Neither calculated nor measured, every value below is a machine-learned model's estimate of what the named method would find. Some random noise has been added.

For the nearest-neighbour configuration of Nb on the Zr sublattice and the As_Zr substitutional defect in zircon, ZrSiO4, the binding energy (cost of moving the two defects far apart, all species neutral) at the ML-HSE06 level of theory is about 1.9 eV.
For a defect pair in monolayer MoSe2 with the Cu-on-Mo substitution next to Sb at a site normally held by Mo, the ML-HSE06 neutral binding energy (referenced to the two isolated neutral defects, positive if pairing is favoured) is 1.6 eV.
The ML-r2SCAN+rVV10 prediction for the relaxed separation work of an interface holding Al at a dose of 3.7e14 cm^-2 between Bi(0001) and YVO4(100) (zircon structure) (remark: this method failed a lab check: a work of adhesion's change between two substrates) is about 0.6 J/m2.
Here the binding energy (neutral pair relative to its separate neutral parts, positive if bound) for WS2 (P63/mmc) with a single Co interstitial sitting right next to Re substituting for W is given by ML-HSE06 as 0.76 eV.
If ML-HSE06 is used for substitutional Cr on the Ge site adjacent to Ni substituting for Ge in SiGe, ordered as zinc blende (the real alloy is random), the resulting complex binding energy (sum of the two neutral formation energies minus that of the neutral pair) is about 0.38 eV.
In the ML-HSE06 description of a pair of adjacent defects in 4H-SiC comprising a single Te atom replacing C and one Be atom in place of a host Si atom, the neutral binding energy (referenced to the two isolated neutral defects, positive if pairing is favoured) is 5.0 eV.
For reference, the ML-r2SCAN best-site segregation energy (interface minus semiconductor interior) for the Ir2Si/Si(110) heterointerface hosting an interstitial vanadium atom (remark: an idealized interface) is about -2.2 eV.
Applied to NiAl(110) on Ta2C(01-12) (anti-CdI2 structure) with 1/3 ML of Cr trapped beneath the film (remark: not checked against measurements), ML-r2SCAN gives the relaxed interfacial work of separation as 3.3 J/m2.
In ML-HSE06, the defect-defect binding energy associated with the Ca_Si substitutional defect paired with Na at a site normally held by Si at nearest-neighbour distance in silicon (remark: all defects neutral) is 2.6 eV.
When an interface between Hf5Si3 and Ge(111) containing an interstitial W atom (remark: an idealized interface) is treated with ML-r2SCAN, the interfacial segregation energy (energy at the preferred interface site, taking the semiconductor interior as zero) is -4.78 eV.
Evaluating the complex binding energy (sum of the two neutral formation energies minus that of the neutral pair) for interstitial N paired with Te on the O sublattice at nearest-neighbour distance in wurtzite ZnO with ML-HSE06 gives 0.2 eV.
For the binding energy (cost of moving the two defects far apart, all species neutral) for the 1NN complex of Sb occupying one Se site with substitutional Sn on the Zn site in ZnSe, the ML-HSE06 value is about 2.8 eV.
